Estimates, from a fitted model

# ML-estimated transverse sound velocity [km/s]; ML-estimated mean atomic volume [Å^3]
Sc4SO2 is 4.22 14.67
Mg$_{1.95}$Be$_{0.05}$Si$_{0.79}$Sn$_{0.2}$Sb$_{0.01}$ is 4.29 22.0
P$\bar{3}$m1 NdCdAgP$_{2}$ is 2.41 21.7
Ag$_{2}$S$_{0.88}$Se$_{0.12}$ is 1.17 19.34
Mg$_{2}$Si$_{0.44}$Sn$_{0.55}$Bi$_{0.009}$Pb$_{0.001}$ is 3.55 23.8
Ca$_{2}$Ce$_{2}$Fe$_{4}$Si$_{2}$O$_{15}$ is 3.49 12.14
Ag$_{0.75}$Tl$_{0.25}$SbTe$_{2}$ is 1.64 29.8